Estimates, from a fitted model

# ML-estimated average atomic volume [Å^3]; ML-estimated enthalpy of formation ΔH_f [eV per atom]; ML-estimated Debye characteristic temperature [K]
Cs3VTe3O: 40, -1.26, 110
GdAuLa: 28, -0.64, 160
CaMg5Co: 23, -0.05, 370
CaNi10P3: 12.0, -0.52, 400
Na3Sm(VO4)2: 14.2, -2.68, 390
CeBS2.25O0.75: 19.2, -2.04, 310
CsCa0.97Tm0.03Cl2.25Br0.75: 33, -2.58, 190
TlHg2.3Cd0.7Sb2Br3: 31, -0.49, 120
CH0.6Li1.4N2: 11.6, -0.53, 410
In2AgTe4: 33, -0.33, 160
Rb2Li14Pr3Zn14: 21, -0.17, 220
FeN2TeS2F5: 17.9, -1.10, 190
ZnGaPt: 15.1, -0.56, 270
Al6Ge2HfO9: 12.5, -2.81, 550
Ba2Na2AgO8 (C2/m): 15.2, -1.58, 290
MnC4ClO4: 16.8, -0.88, 270
CaCo2Ru3: 15.4, 0.02, 340
TmAu3O6: 13.0, -1.10, 290
Zr5Si4Hg: 18.4, -0.87, 410
CuSi14Bi4P2H16O2: 17.2, -0.10, 260
La2Ni3Cr7: 15.8, -0.03, 300
ReSe2I12: 40, -0.06, 100
Ag2CoGeS4 (I-42m): 21, -0.40, 240
ScH5CPS4F: 15.9, -0.77, 250
Tl3H7O2IS: 16.8, -0.51, 140
Zr5CoSb2: 21, -0.71, 310
CaCl4: 28, -1.69, 190
Ca2Zn2O2SSe: 18.1, -2.08, 340
SmBi2S3: 26, -1.05, 190
Ir0.84Ru0.042Au0.018Os0.1: 14.2, 0.03, 390
TiIrRhAl: 14.1, -0.97, 390
Sr7H2Se2N4O22: 13.6, -1.80, 320